# A fitted model's guesses for possibly hypothetical materials (not simulated directly)

compound  symmetry  theory  static dielectric constant
Ge2 O7 Se1  Pmn21, No. 31  ML-r2SCAN and r2SCAN+rVV10  5.58